Note: every value here is a machine-learned estimate of the named method's result; none was calculated or measured. Some random noise has been added.

We report the ML-predicted HSE06 pair binding energy (neutral pair from neutral constituents, > 0 is attractive) for a Se–Sc defect pair (Se_{Si}–Sc_{Ge}) in zinc-blende Si₀.₅Ge₀.₅ (an ordered alloy) as about 2.2 eV.
Note on the boron-carbon pair (Bᵢ–Cᵢ) in zincblende Si₀.₅Ge₀.₅ (ordered alloy phase): E_bind (neutral defects, energy cost of separating the pair) with ML-predicted HSE06 is 2.50 eV.
ML-predicted HSE06 pairing energy for neutral defects (positive means attraction) for a complex of substitutional bismuth on the silicon site and interstitial nitrogen (Bi_Si–N_i) in zinc-blende Si0.5Ge0.5 (ordered alloy phase): about 1.0 eV.
ML-predicted HSE06 puts the stepwise interstitial binding energy for Cr at an interstitial site held at a vacant site bordered by one S in substitutional positions in α-Ge (remark: all defects neutral) at 3.0 eV.
This section concerns the defect in diamond-cubic Ge (Fd-3m) made by adding one C atom in an interstitial position to the TeV cluster (remark: all defects neutral), whose binding energy of the added interstitial in ML-predicted HSE06 is 3.9 eV.
If ML-predicted HSE06 is used for a cluster of one S substituted next to a vacancy in Ge with an interstitial Pd atom attached, the resulting interstitial detachment energy (cost of moving the added interstitial far from the cluster, all species neutral) is 3.2 eV.
Density functional theory with ML-predicted HSE06 puts the complex binding energy for neutral pair from neutral constituents (positive means attraction) for a vacancy of Ge next to vanadium on Ge's site in zinc-blende SiGe (F-43m, an ordered alloy) at about 2.6 eV.
Estimated E_bind for neutral pair from neutral constituents (energy released on pairing) for Cd on Ge's site next to Li on Ge's site in zinc-blende SiGe (F-43m, an ordered alloy) (ML-predicted HSE06): 1.9 eV.
What does ML-predicted HSE06 give for the overall cluster binding energy (all species neutral, positive when more stable than the fully separated parts) of the vacancy-dopant cluster SnB2V in diamond-cubic Ge (Fd-3m)? 0.9 eV.
Estimated association energy (neutral defects, isolated defects minus complex) for Ge-site Ba paired with Si-site Cu (BaGe–CuSi) in zinc-blende SiGe (an ordered alloy) (ML-predicted HSE06): 1.8 eV.
The ML-predicted HSE06 data give the cluster binding energy (isolated neutral vacancy and dopants minus the neutral cluster) for a dopant-vacancy complex of composition Zn3BV in diamond cubic Si as 5.5 eV.
For Cu on Ge's site next to Li on Ge's site in zinc-blende SiGe (F-43m, an ordered alloy), the E_bind (positive means attraction) for neutral pair from neutral constituents at the ML-predicted HSE06 level of theory is about 0.5 eV.
We report the ML-predicted HSE06 binding energy (positive if they attract) (between neutral defects) for ruthenium in an interstitial position paired with tungsten in an interstitial position (Ruᵢ–Wᵢ) in zincblende SiGe (ordered alloy phase) as about 1.0 eV.
